Machine-learning estimates, not calculations

Task: estimate the ML-r²SCAN+rVV10 result for a hexagonal Zr5Ge3 (10-10)/perovskite YScO3 (100) stack (remark: this method failed a lab check: work of separation).
Answer: work of interfacial separation 2.33 J m⁻²

Task: estimate the ML-r²SCAN+rVV10 result for Fd-3m YRh2(110) on Fm-3m NaBr(110) (remark: this method failed a lab check: work of separation).
Answer: work of interfacial separation 0.75 J m⁻²

Q: What does ML-r²SCAN+rVV10 give for an orthorhombic Ag2GeS3 (110)/hexagonal InN (0001)A stack?
A: The work of interfacial separation is 1.63 J m⁻².

Task: estimate the ML-r²SCAN+rVV10 result for a tetragonal CuGaS2 (110)/cubic SiC2N4 (110) stack.
Answer: work of interfacial separation 0.3 J m⁻²

Q: What does ML-r²SCAN+rVV10 give for Au (001) on an YF3 (010) (β-YF3 type) substrate (remark: this method failed a lab check: a work of adhesion's change between two substrates)?
A: The work of separation (WoS) is 0.39 J m⁻².

Q: What does ML-r²SCAN+rVV10 give for Hf (0001) on a Sr-terminated SrZrO3 (101) (orthorhombic perovskite type) substrate (remark: this method failed a lab check: a work of adhesion's change between two substrates)?
A: The work of separation (WoS) is 1.4 J m⁻².

Q: What does ML-r²SCAN+rVV10 give for a cubic YSe (100)/monoclinic Ni3Sn4 (100) stack?
A: The work of interfacial separation is 1.94 J m⁻².

Q: What does ML-r²SCAN+rVV10 give for P63/mmc La(0001) on R-3m CaCN2(01-12) (remark: this method failed a lab check: work of separation)?
A: The work of interfacial separation is 0.82 J m⁻².

Task: estimate the ML-r²SCAN+rVV10 result for a hexagonal Hf2S (10-10)/NaCl-type NdTe (100) stack.
Answer: work of interfacial separation 1.04 J m⁻²

Q: What does ML-r²SCAN+rVV10 give for a tetragonal Ta5Si3 (110)/hexagonal SrAg5 (11-21) stack?
A: The work of interfacial separation is 2.55 J m⁻².

Q: What does ML-r²SCAN+rVV10 give for a monoclinic MoO2 (10-1)/L10 NbIr (101) stack?
A: The work of interfacial separation is 3.31 J m⁻².

Task: estimate the ML-r²SCAN+rVV10 result for Fm-3m HfB12(100) on P-421m AgYTe2(001) (remark: this method failed a lab check: work of separation).
Answer: work of interfacial separation 1.38 J m⁻²

Task: estimate the ML-r²SCAN+rVV10 result for a cubic Co2MnSi (110)/tetragonal CoPt (001) stack.
Answer: work of interfacial separation 4.45 J m⁻²

Task: estimate the ML-r²SCAN+rVV10 result for Fm-3m Co2FeSi(111) on Fd-3m Ge(110) (remark: this method failed a lab check: work of separation).
Answer: work of interfacial separation 3.63 J m⁻²

Q: What does ML-r²SCAN+rVV10 give for a cubic Rb2SnCl6 (100)/orthorhombic Si2N2O (110) stack?
A: The work of interfacial separation is 0.65 J m⁻².

Task: estimate the ML-r²SCAN+rVV10 result for a pyroxene-type BiGaO3 (001)/orthorhombic AlGaN2 (100) [wurtzite (11-20)] stack.
Answer: work of interfacial separation 2.71 J m⁻²

Task: estimate the ML-r²SCAN+rVV10 result for an orthorhombic IrGe (011)/orthorhombic LaRh (001) stack.
Answer: work of interfacial separation 3.26 J m⁻²

Task: estimate the ML-r²SCAN+rVV10 result for Pm-3m TbHg(111) on C2/m TaAs2(10-1).
Answer: work of interfacial separation 2.54 J m⁻²

Task: estimate the ML-r²SCAN+rVV10 result for a trigonal Pr2O2S (0001)/orthorhombic BaSi2O5 (100) stack.
Answer: work of interfacial separation 0.39 J m⁻²

Task: estimate the ML-r²SCAN+rVV10 result for a cubic NbN (100)/hexagonal LaCu2 (10-11) stack.
Answer: work of interfacial separation 1.9 J m⁻²

Task: estimate the ML-r²SCAN+rVV10 result for a tetragonal CuAu (110)/L12 NbRh3 (100) stack.
Answer: work of interfacial separation 3.77 J m⁻²

Q: What does ML-r²SCAN+rVV10 give for P6/mmm TaB2(0001) on R-3c LaCuO3(11-20)?
A: The work of interfacial separation is 5.72 J m⁻².

Q: What does ML-r²SCAN+rVV10 give for a tetragonal HgI2 (001)/cubic SrSe (100) stack?
A: The work of interfacial separation is 0.33 J m⁻².

Q: What does ML-r²SCAN+rVV10 give for a cubic C (110)/half-Heusler LiAlGe (110) stack?
A: The work of interfacial separation is 3.53 J m⁻².